crystal & symmetry & functional & bulk modulus [GPa] \\
\hline
monoclinic Na4MgSi2Se6 & No. 5 & ML-DFT-r2SCAN & 30.9 \\